Estimated by a model fitted to DFT

[estimated r2SCAN+rVV10] Li₃N (112̄0) on monoclinic HfO₂ (111): work of separation = 2.22 J/m^2
[estimated r2SCAN+rVV10] Rb₂HgO₂ (001) on CuCl (110): work of separation = 0.21 J/m^2
[estimated r2SCAN+rVV10] CrB₄ (101) on MoN (101̄0): work of separation = 3.94 J/m^2
[estimated r2SCAN+rVV10] Hf₂S (101̄0) on NdTe (100): work of separation = 1.04 J/m^2
[estimated r2SCAN+rVV10] TiAl₃ (112) on NbTe₂ (201̄): work of separation = 0.96 J/m^2
[estimated r2SCAN+rVV10] Y (0001) on a TiSi₂ (001) (C54 structure) substrate (remark: this method has passed no lab check, and failed one on pairs that react): work of separation = 2.86 J/m^2
[estimated r2SCAN+rVV10] ThRh₃ (100) on CoAl (110): work of separation = 4.51 J/m^2
[estimated r2SCAN+rVV10] cubic TaN (100) on Ti₃InN (111): work of separation = 3.21 J/m^2
[estimated r2SCAN+rVV10] Fddd TiSi2(010) on P-62m CaAgP(10-10) (remark: this method failed a lab check: work of separation): work of separation = 2.03 J/m^2
[estimated r2SCAN+rVV10] rock-salt NbN (100) on Zr₃Te (100): work of separation = 2.5 J/m^2
[estimated r2SCAN+rVV10] Cmcm TaB(010) on P42/mnm SnO2(100) (remark: this method failed a lab check: work of separation): work of separation = 4.25 J/m^2
[estimated r2SCAN+rVV10] CrB₄ (100) on cubic CdSe (100) (remark: this method failed a lab check: work of separation): work of separation = 2.24 J/m^2
[estimated r2SCAN+rVV10] Hf₂Ge (112) on ZrTe (101̄0): work of separation = 1.42 J/m^2
[estimated r2SCAN+rVV10] Pm-3m NiAl(110) on Pna21 BeSiN2(010) (remark: this method failed a lab check: work of separation): work of separation = 2.05 J/m^2
[estimated r2SCAN+rVV10] AlB₂ (101̄1) on ThRh₃ (110): work of separation = 4.4 J/m^2
[estimated r2SCAN+rVV10] I41md NbAs(001) on Pmc21 ScAlN2(110) [wurtzite (10-10)] (remark: this method failed a lab check: work of separation): work of separation = 2.87 J/m^2